Surrogate-model predictions for possibly hypothetical materials:

We ran ML-HSE06 hybrid DFT on Rb4B2N5 in C2/m and found that its predicted band gap is 1.0 eV.
When C$_7$H$_{14}$ClN$_{10}$O$_6$Pr in P$\bar{1}$, triclinic is calculated with ML-HSE06 hybrid DFT (remark: 4f levels left out), the predicted band gap is 5.4 eV.